According to ML-r2SCAN, monoclinic Sc5HfSb6 [No. 11] has an electronic density of states at the Fermi level N(EF) of 0.23 per eV per atom. According to ML-r2SCAN, SrScF6 [P-1] (at 300 K) has a percent of lattice heat conduction due to interband phonon tunneling of 24. At the ML-r2SCAN+rVV10 level, tetragonal Cu4SnCl2Se [No. 121] (at T = 300 K) shows a lattice contribution to the thermal conductivity of 0.7 W/m·K. According to ML-r2SCAN, monoclinic SrH2Se2O8 [No. 4] has an atomization energy per atom of 3.9 eV per atom.